Rough figures, taken from calculations and perturbed at random

| compound | symmetry | case | theory | remark | result |
|---|---|---|---|---|---|
| wurtzite AlN | - | complex of Ge on the Al site and a H interstitial | approximate HSE06 | - | energy lowering upon pairing, Ge_Al(+1) + H_i(+1) → Ge_Al–H_i(+2) -0.77 eV |
| wurtzite GaN | - | Li at an interstitial site in the first coordination shell of In occupying one Ga site | approximate HSE06 | - | equilibrium binding energy at the valence band's top -0.03 eV |
| 4H-SiC | P63mc | nearest-neighbor pair of nitrogen replacing a carbon atom and a Be_Si substitution | approximate HSE06 | - | binding energy at E_F = the valence band's top 0.98 eV |
| zinc-blende GaSb | - | nearest-neighbour configuration of Ga on the Sb sublattice and substitutional Si on the Sb site | approximate HSE06 | - | binding energy (positive if they attract) (Ga_Sb(-2) + Si_Sb(-1) → Ga_Sb–Si_Sb(-3)) -0.51 eV |
| tetragonal SrTiO3 | I4/mcm | Al_Ti-Sc_Ti complex | approximate HSE06 | sensitive to the host's soft mode; the perfect host can distort, which the reference lacks; the host may rearrange around Al_Ti–Sc_Ti(0) | binding energy of the neutral pair 0.41 eV |
| β-Si3N4 | - | Hf replacing a Si atom paired with P substituting for Si | approximate HSE06 | some electrons of Hf_Si(-2) may be the host's own | binding energy (positive if they attract) (Hf_Si(-2) + P_Si(-1) → Hf_Si–P_Si(-3)) 1.63 eV |
| bulk 2H-WS2 | - | complex of N at a S site and N at a S site | approximate HSE06 | - | binding energy associated with N_S(0) + N_S(0) → N_S–N_S(0) 0.27 eV |
| monoclinic HfO2 | - | complex of zirconium replacing a hafnium atom and a V_Hf vacancy | approximate HSE06 | the host may rearrange around Zr_Hf–v_Hf(+1); a lower state of Zr_Hf–v_Hf(+1) may be missing; v_Hf(+1) can rearrange into a lower defect; the host may rearrange around v_Hf(+1); a lower state of v_Hf(+1) may be missing | energy lowering upon pairing, Zr_Hf(0) + v_Hf(+1) → Zr_Hf–v_Hf(+1) -0.07 eV |
| β-Ga2O3 | - | first-neighbour pair formed by Li occupying one Ga site and substitutional In on the Ga site | approximate HSE06 | the host may rearrange around In_Ga–Li_Ga(+2) | binding energy associated with In_Ga(0) + Li_Ga(+1) + h⁺ → In_Ga–Li_Ga(+2) 0.11 eV |
| silicon | - | single Zn atom replacing Si adjacent to S at a site normally held by Si | approximate HSE06 | - | binding energy for all-neutral constituents 3.15 eV |
| zinc-blende GaAs | - | nearest-neighbor pair of N at an As site and substitutional C on the As sublattice | approximate HSE06 | - | binding energy (positive if they attract) (C_As(-1) + N_As(0) → C_As–N_As(-1)) 0 eV |
| bixbyite In2O3 | - | vacancy left by a missing O atom next to F at a site normally held by O | approximate HSE06 | - | binding energy when E_F lies at the conduction band's bottom 0.27 eV |
| hexagonal La2O3 | - | first-neighbour pair formed by a vacant O site and the O vacancy | approximate HSE06 | - | binding energy (Fermi level at the conduction band's bottom) -0.03 eV |
| θ-Al2O3 | - | nearest-neighbor pair of Mg on the Al site and a Ga atom occupying an Al site | approximate HSE06 | - | fixed-charge binding energy for Ga_Al(0) + Mg_Al(-1) → Ga_Al–Mg_Al(-1) -0.14 eV |
| Hf0.5Zr0.5O2 in hafnia's polar orthorhombic form, with Hf and Zr in alternate (001) planes | - | La on the Zr site beside La in place of one Zr atom | approximate HSE06 | La_Zr–La_Zr(0) has rearranged away from the named sites; the host may rearrange around La_Zr–La_Zr(0) | binding energy for all-neutral constituents 1.02 eV |
| bulk 2H-MoS2 | - | vacancy left by a missing S atom and a single Mo vacancy side by side | approximate HSE06 | v_Mo–v_S(-3) may not be converged | fixed-charge binding energy (q = -3) 1.76 eV |